Surrogate-model predictions

ferroelectric orthorhombic HfO<sub>2</sub>, Ti–Ba complex (TiHf–BaHf) / estimated HSE06 (remark: shallow levels aren't counted) / transition level above valence band (-3/-4) 5.61 eV
α-Al2O3 [R-3c], Ca on Al's site next to S on O's site / ML-predicted HSE06 (remark: shallow levels aren't counted) / transition level above valence band (+1/0) 2.27 eV
m-ZrO<sub>2</sub>, Co–Ta complex (Co<sub>i</sub>–Ta<sub>Zr</sub>) / surrogate HSE06 / binding energy (positive if they attract) (Ta_Zr(0) + Co_i(0) → Ta_Zr–Co_i(0)) 0.37 eV
3C-SiC, Zn–Sn complex (ZnC–SnSi) / ML-HSE06 / binding energy (positive if they attract) (Sn_Si(0) + Zn_C(+2) → Sn_Si–Zn_C(+2)) 0.33 eV